Machine-learning estimates, not calculations

estimated r²SCAN+rVV10 gives Ca-terminated CaSnO3(010) with a Pd(111) overlayer (remark: this method failed a lab check: a work of adhesion's change between two substrates) an interfacial cleavage energy of 1.18 J m-2. estimated r²SCAN+rVV10 predicts that Fd-3m ZrMo2(111) on Cmc21 Al4CO4(110) (remark: this method failed a lab check: work of separation) has a work of separation (WoS) of 2.21 J m-2. estimated r²SCAN+rVV10 gives I4/mmm TiGa3(001) on Pnma TcP3(100) (remark: this method failed a lab check: work of separation) a work of separation (WoS) of 2.54 J m-2. estimated r²SCAN+rVV10 gives the Pd(100) [Fm-3m]/HfMo2(100) [Fd-3m] interface a work of separation (WoS) of 5.33 J m-2. estimated r²SCAN+rVV10 gives P63/mmc Ti3Al(0001) on Pnma K2SO4(100) (remark: this method failed a lab check: work of separation) a work of separation (WoS) of 0.6 J m-2. estimated r²SCAN+rVV10 predicts that P42/mnm RuO2(101) on Fm-3m NbN(100) has a work of separation (WoS) of 2.74 J m-2. estimated r²SCAN+rVV10 predicts that P-3m1 Pr2O2S(01-11) on Amm2 BaTiO3(100) has a work of separation (WoS) of 1.69 J m-2. estimated r²SCAN+rVV10 predicts that MgWO4(−111) with a Pt(001) overlayer (remark: this method failed a lab check: a work of adhesion's change between two substrates) has an interfacial cleavage energy of 0.92 J m-2. estimated r²SCAN+rVV10 predicts that B-terminated MgB2(0001) with a K(110) overlayer (remark: this method has passed no lab check, and failed one on pairs that react) has an interfacial cleavage energy of 1.73 J m-2. estimated r²SCAN+rVV10 gives the V3Sn(100) [Pm-3n]/Sc2O3(100) [Ia-3] interface (remark: this method failed a lab check: work of separation) a work of separation (WoS) of 1.93 J m-2. estimated r²SCAN+rVV10 gives P6/mmm ScB2(11-20) on Fm-3m LaN(100) (remark: this method failed a lab check: work of separation) a work of separation (WoS) of 1.43 J m-2. estimated r²SCAN+rVV10 predicts that Fm-3m PtSn2(110) on I-42d CuAlSe2(110) (remark: this method failed a lab check: work of separation) has a work of separation (WoS) of 0.61 J m-2.